Compound, Space group, Method, Remark, Result
Rb2(SH)At, P21/m, ML-r2SCAN+rVV10, -, electron effective mass 0.4 m₀
amorphous Si51La49 oxide, -, ML-r2SCAN+rVV10, a learned potential made the glass, density ρ 4.6 g/cm^3